These calculated values have been blurred a little, so none is exact

alpha-Al2O3, complex of a magnesium atom occupying an aluminum site and zinc replacing an aluminum atom; approximate HSE06; pair binding energy for a Fermi level at mid-gap: -0.68 eV
silicon, nearest-neighbor pair of substitutional P on the Si sublattice and substitutional Ge on the Si sublattice; approximate HSE06; binding energy with the Fermi level at the conduction band's bottom: -0.11 eV
wurtzite AlN, Be-on-Al substitution directly beside Zn at a site normally held by Al; approximate HSE06; energy lowering upon pairing, Be_Al(0) + Zn_Al(-1) → Be_Al–Zn_Al(-1): 0.36 eV
monoclinic HfO2, Ca_Hf substitutional defect adjacent to the C-on-O substitution; approximate HSE06; binding energy of the complex formed via C_O(-2) + Ca_Hf(-2) → C_O–Ca_Hf(-4): -1.96 eV
4H-SiC, nearest-neighbor pair of a Si vacancy and a P_C substitution; approximate HSE06 (remark: P_C–v_Si(0) can rearrange into a lower defect; P_C–v_Si can rearrange into a lower defect; v_Si can rearrange into a lower defect); Fermi-level-dependent binding energy at mid-gap: 2.48 eV
bixbyite In2O3, Ge_In-F_i complex; approximate HSE06 (remark: Ge_In–F_i can rearrange into a lower defect; F_i can rearrange into a lower defect); binding energy of the neutral pair: 2.45 eV
wurtzite GaN [P63mc], B on Ga's site next to O on N's site; approximate HSE06; complex binding energy with E_F at mid-gap: 0.73 eV
monoclinic ZrO2, Ge on the Zr sublattice and one F atom in an interstitial position on neighbouring sites; approximate HSE06 (remark: Ge_Zr–F_i can rearrange into a lower defect; F_i can rearrange into a lower defect); binding energy (positive if they attract) (Fermi level at mid-gap): 0.72 eV